CdNi$_{8}$Co$_{3}$(PO$_{4}$)$_{8}$ (#1) was studied in ML-r²SCAN+U, where its bulk modulus equals 121 GPa.
Within ML-DFT-r2SCAN, FeCoRh$_{2}$Al$_{2}$ (#164) is found to have a bulk modulus of 200 GPa.
Within ML-DFT-r2SCAN, Co$_{4}$Pd$_{5}$ (#139) is found to have a bulk modulus of 187 GPa.
OsO3F2 (P21/c) was studied in ML-r²SCAN+rVV10, where its bulk modulus equals 21.5 GPa.
Within ML-r²SCAN+U, NbB$_{2}$O$_{5}$ (#5) is found to have a bulk modulus of 120 GPa.
ScHf$_{4}$Ge$_{3}$ (#140) was studied in ML-DFT-r2SCAN, where its bulk modulus equals 127 GPa.
TaNb$_{2}$V$_{12}$C$_{15}$ (#107) was studied in ML-DFT-r2SCAN, where its bulk modulus equals 313 GPa.
Within ML-DFT-r2SCAN, Sc$_{5}$AuSb$_{2}$ (#55) is found to have a bulk modulus of 81 GPa.
Within ML-r²SCAN+rVV10, YHfTaMo$_{2}$O$_{12}$ (#8) is found to have a bulk modulus of 71 GPa.
Within ML-DFT-PBEsol, Re$_{2}$GeS$_{6}$ (#162) is found to have a bulk modulus of 50.1 GPa.
Within ML-DFT-r2SCAN, ZrMn6Al6 (Imm2) is found to have a bulk modulus of 94 GPa.
Al$_{15}$Ag$_{10}$Rh (#187) was studied in ML-r²SCAN+rVV10, where its bulk modulus equals 105 GPa.